None of the values below was calculated or measured; each is a machine-learned estimate of what the named method would yield. Some random noise has been added.

For one Au atom in an interstitial position at the Si (001) face beneath a layer of Eu (bcc) (remark: an idealized interface), we find the estimated r2SCAN segregation energy (final minus initial energy as the dopant leaves the semiconductor interior for the best interface site) to be about -7.1 eV.
For a system consisting of an interface between Ru and Si (110) containing the Cl interstitial (remark: an idealized interface), the estimated r2SCAN segregation energy is about -1.9 eV.
Going by estimated r2SCAN, the dopant segregation energy (positive if the dopant prefers the semiconductor interior to every interface site) for a substitutional Se atom at an interface site in the Al0.6Hf0.4O1.7/SiGe (001) stack (remark: an idealized interface; a learned potential made the glass) should be -1.17 eV.
The estimated r2SCAN result for the best-site segregation energy (interface minus semiconductor interior) of Be at a site normally held by Si placed at the Rh2Sn-on-Si (111) interface (remark: an idealized interface) is about -1.9 eV.
The value we adopt for the estimated r2SCAN bulk-to-interface transfer energy (dopant energy at the best interface site minus that in the semiconductor) of N at an interstitial site at the boundary between Si (001) and a film of Lu0.8Ti0.2O1.6 (remark: an idealized interface; a learned potential made the glass) is -1.1 eV.
As for one Hf atom in an interstitial position sitting between the Er5Si3 film and the Si (001) surface (remark: an idealized interface), the bulk-to-interface segregation energy with estimated r2SCAN comes out at -2.8 eV.
Note on one Mo atom in an interstitial position at the buried interface of TiGe2-covered Ge (111) (remark: an idealized interface): interface segregation energy (referenced to the dopant inside the semiconductor, negative if the best interface site attracts it) with estimated r2SCAN is about -2.8 eV.
At the estimated r2SCAN level, the minimum segregation energy (interface minus semiconductor interior, at the most favourable site) for one Zn atom in place of a host Ge atom at the Ge (001) face beneath a layer of VNi2 (remark: an idealized interface) is -1.0 eV.
The estimated r2SCAN result for the solute segregation energy (energy with the dopant at its preferred interface site less that with it in the semiconductor) of substitutional Sb sitting between the Ta2C film and the Si (001) surface (remark: an idealized interface) is -0.8 eV.
With estimated r2SCAN, the best-site segregation energy for an interface between TiPt3 and Si (110) containing an interstitial H atom (remark: an idealized interface) is -1.07 eV.
Estimated r2SCAN predicts the interface segregation energy (lowest-energy interface site minus semiconductor bulk site) for the Pd_i defect in the interfacial region of Ca5Si3/Ge (111) (remark: an idealized interface) to be -2.24 eV.
With the estimated r2SCAN functional, the dopant segregation energy (positive if the dopant prefers the semiconductor interior to every interface site) for Zn at an interstitial site at the junction of Au and Si (111) (remark: an idealized interface) works out to -2.50 eV.
When B substituting for Ge at the interface of LaSi on Ge (001) (remark: an idealized interface) is treated with estimated r2SCAN, the segregation energy is about -0.8 eV.
Within the estimated r2SCAN approximation, the interface segregation energy (lowest-energy interface site minus semiconductor bulk site) for the TiSi/SiGe (001) heterointerface hosting an extra H atom between lattice sites (remark: an idealized interface) takes the value about -1.2 eV.
For the O_i defect in the interfacial region of Hf5Si3/Ge (110) (remark: an idealized interface), the segregation energy at the estimated r2SCAN level of theory is -1.7 eV.
Using estimated r2SCAN, we find that the segregation energy per dopant atom for an interstitial Ru atom at the Rh2Si/Si (111) interface (remark: an idealized interface) is about -2.24 eV.
The estimated r2SCAN number for the interfacial segregation energy of an interface between YS (relaxed from COD 1539528) and Si (111) containing the Zr interstitial (remark: an idealized interface) is about -2.75 eV.
Note on Ag at an interstitial site at the ScGe/SiGe (001) interface (remark: an idealized interface): solute segregation energy (energy with the dopant at its preferred interface site less that with it in the semiconductor) with estimated r2SCAN is -1.2 eV.
